Machine-learning estimates, not calculations

Within estimated HSE06, Re on Hf's site next to interstitial Li in baddeleyite-type HfO2 (remark: shallow levels aren't counted) is found to have a ε(-1/-2) above the valence band maximum of 5.35 eV.

Within ML-HSE06, a single Ni interstitial next to In at a site normally held by C in 4H-SiC (remark: shallow levels aren't counted) is found to have a 0/-1 level relative to the VBM of 1.97 eV.

Within ML-HSE06, a complex of Ta on the Al site and a Cl atom at an interstitial site in theta-Al2O3 (remark: shallow levels aren't counted) is found to have a 0/-1 level, VBM-referenced of 5.5 eV.